Surrogate-model predictions

1. HfO2 (space group Pca2_1, #29), Ba-Ta pair (Ba_Hf–Ta_Hf): ML-predicted HSE06 hybrid DFT complex binding energy (positive means attraction) for Ba_Hf′′ + Ta_Hf′ ⇌ (Ba_Hf–Ta_Hf)′′′ -0.04 eV